A fitted model's guesses for materials that may not exist (not simulated directly)

When Os(0001)/WC-ended W2C(110) is calculated with ML-r²SCAN+rVV10 (remark: this method failed a lab check), the interfacial work of separation is 5.03 J m-2. We ran ML-r²SCAN+rVV10 on Ag(111)/AlN(11−20) (remark: this method failed a lab check) and found that its interfacial work of separation is 1.19 J m-2.